formula & space group & functional & remark & result \\
\hline
tetragonal Ti4NbGeRhC2 & P4/mmm & ML-DFT-r2SCAN & - & atomization energy per atom 6.34 eV atom⁻¹ \\
tetragonal Sc4MgIr5 & P4/mmm & ML-DFT-r2SCAN & - & interband part of Im ε(ω) at a photon energy of 1 eV 48.0 \\
orthorhombic PdMoSi & Pnma & ML-DFT-r2SCAN & probably metallic, and in good metals electrons carry most of the heat & minimum lattice thermal conductivity κ_min 1.15 W m-1 K-1 \\
Zn4Bi6S3 & R3m & ML-DFT-r2SCAN & - & DOS at E_F 0.127 per eV per atom \\